Source of all values: a machine-learned model estimating the named method's output, not calculations or measurements. Some random noise has been added.

With exchange and correlation described by ML-estimated DFT-HSE06, the complex binding energy for neutral pair from neutral constituents (> 0 is attractive) for the (Bi_Mg–N_O) defect complex in rock-salt MgO is 4.5 eV.
ML-estimated DFT-HSE06 predicts the complex binding energy (neutral defects, > 0 is attractive) for the Re_Ge–Mn_Ge complex in diamond-cubic Ge (#227) to be 1.63 eV.
Going by ML-estimated DFT-HSE06, the binding energy (positive if they attract) (between neutral defects) for a pair made of substitutional Cl on the C site and substitutional Ag on the Si site in 3C-silicon carbide (F-43m) should be 3.7 eV.
The short answer is that the ML-estimated DFT-r2SCAN segregation energy (negative when the best interface site is more stable than a site inside the semiconductor) for an interface between Ba and SiGe(110) containing substitutional Al on the Si site (remark: an idealized interface) is about -0.73 eV.
ML-estimated r2SCAN+rVV10 predicts the relaxed interfacial work of separation for Rh(111) bonded to LiNbO3(11-20) with O impurities at 1.2e15 cm⁻² in between (remark: this method failed a lab check: a work of adhesion's change between two substrates) to be 0.5 J m⁻².
The separation energy per unit area (after relaxation, impurity kept on the side that minimizes the energy) obtained with ML-estimated DFT-r2SCAN for Pd(111) on BaO(001) with S at a coverage of 0.47 ML trapped beneath the film (remark: not checked against measurements) is 0.5 J m⁻².
ML-estimated DFT-r2SCAN puts the interfacial work of separation (both surfaces relaxed, impurity retained by the one that binds it more strongly) for YOF(0001) covered first with 8.1 atoms of N per square nanometre and then with Ta(110) (remark: not checked against measurements) at 0.21 J m⁻².
The ML-estimated DFT-HSE06 result for the E_bind (neutral defects, energy released on pairing) of a complex of a substitutional vanadium impurity and a substitutional tungsten impurity in Si is about 2.0 eV.
This section concerns CoAl(110)/baddeleyite-structured ZrO2(-111) with 3.0e14 atoms/cm² of B between film and substrate (remark: this method failed a lab check: a work of adhesion's change between two substrates), whose interfacial work of separation (both surfaces relaxed, impurity retained by the one that binds it more strongly) in ML-estimated r2SCAN+rVV10 is 1.1 J m⁻².
For Li at an interstitial site where Ga (α-gallium) meets Si(100) (remark: an idealized interface), the dopant segregation energy at the ML-estimated DFT-r2SCAN level of theory is -0.9 eV.
For the pairing energy (positive = bound) for neutral pair from neutral constituents for the Fe-Hf pair (Fe_i–Hf_i) in C-type Sc2O3, the ML-estimated DFT-HSE06 value is 1.3 eV.
Within the ML-estimated DFT-HSE06 approximation, the association energy (neutral pair from neutral constituents, positive if bound) for the Ru_i–Cl_i pair in diamond-cubic Ge (Fd-3m, no. 227) takes the value 0.64 eV.
Going by ML-estimated DFT-HSE06, the binding energy (positive if they attract) (between neutral defects) for an Ag–Br defect pair (Ag_i–Br_Ge) in Ge should be 2.4 eV.
In ML-estimated DFT-r2SCAN, the interfacial segregation energy (energy at the preferred interface site, taking the semiconductor interior as zero) associated with an interstitial W atom at the boundary between Ge(111) and a film of Li (bcc) (remark: an idealized interface) is -2.16 eV.
In ML-estimated r2SCAN+rVV10, the work of separation (relaxed separated slabs minus the joined interface, per unit area, with the impurity on its preferred side) associated with the Ni(111)/corundum-structured Al2O3(11-20) interface with C at an areal density of 11.2 nm^-2 (remark: this method failed a lab check: a work of adhesion's change between two substrates) is 0.4 J m⁻².
Within the ML-estimated r2SCAN+rVV10 approximation, the relaxed separation work (lower of the values for leaving the impurity on the film or on the substrate) for Co(0001)/WSi2(001) with 13.0 atoms/nm² of H between film and substrate (remark: this method has passed no lab check, and failed one on pairs that react) takes the value about 2.1 J m⁻².
